Surrogate-model predictions

Ba(110) on a TiB(101) substrate by estimated r²SCAN+rVV10 (remark: this method has passed no lab check, and failed one on pairs that react) → interfacial cleavage energy 2 J m⁻²
Pm-3m ScAl3(110) on a P-3m1 Ag2F(01-11) substrate by estimated r²SCAN+rVV10 → work of separation (WoS) 2.61 J m⁻²
Ga(010) on a NiGe(011) substrate by estimated r²SCAN+rVV10 (remark: this method has passed no lab check, and failed one on pairs that react) → interfacial cleavage energy 2.03 J m⁻²
Cmcm ScGe(001) on a Fm-3m PtIn2(110) substrate by estimated r²SCAN+rVV10 → work of separation (WoS) 1.77 J m⁻²
R3m NiS(11-20) on a P6/mmm VB2(10-12) substrate by estimated r²SCAN+rVV10 → work of separation (WoS) 3.07 J m⁻²
I4/mmm In(101) on I-42d ZnGeAs2(100) by estimated r²SCAN+rVV10 (remark: this method failed a lab check: work of separation) → work of separation (WoS) 1.18 J m⁻²
Pm-3n Mo3Si(110) on I4/mmm Ca4Bi2O(001) by estimated r²SCAN+rVV10 (remark: this method failed a lab check: work of separation) → work of separation (WoS) 1.58 J m⁻²
Pm-3m BaSnO3(110) on a Pm-3m CsPbF3(110) substrate by estimated r²SCAN+rVV10 → work of separation (WoS) 1.15 J m⁻²
Pnma LaInO3(100) on a Fm-3m NaCl(100) substrate by estimated r²SCAN+rVV10 → work of separation (WoS) 0.53 J m⁻²
Cmcm YGe3(010) on a Fm-3m ScSe(100) substrate by estimated r²SCAN+rVV10 → work of separation (WoS) 2.34 J m⁻²
Cu(001) on La2SiO5(100) (X1 oxyorthosilicate structure) by estimated r²SCAN+rVV10 (remark: this method failed a lab check: a work of adhesion's change between two substrates) → interfacial cleavage energy 1.09 J m⁻²
Pnnm CrB4(101) on an I4/mmm VNi3(001) substrate by estimated r²SCAN+rVV10 → work of separation (WoS) 4.82 J m⁻²
P42/mnm GeO2(110) on a P-3m1 MgI2(0001) substrate by estimated r²SCAN+rVV10 → work of separation (WoS) 0.23 J m⁻²
Fm-3m PtIn2(111) on F-43m SiGe(110) by estimated r²SCAN+rVV10 (remark: this method failed a lab check: work of separation) → work of separation (WoS) 1.62 J m⁻²
I4/mmm In(101) on a Fm-3m NaF(100) substrate by estimated r²SCAN+rVV10 (remark: this method failed a lab check: work of separation) → work of separation (WoS) 0.26 J m⁻²
Fm-3m Ag(100) on a P213 CoSi(100) substrate by estimated r²SCAN+rVV10 → work of separation (WoS) 2.22 J m⁻²